ML estimates for real and hypothetical materials.

Na2MnSe2 (Cmc21), F on Se's site | ML-r2SCAN with HSE06 band edges (remark: further charges may be stable) | (0/+) defect level above the top of the valence band 2.00 eV